Estimates, from a fitted model

> what's the room-temperature ML-estimated elastic constant C12 of Hf8P41?
87 GPa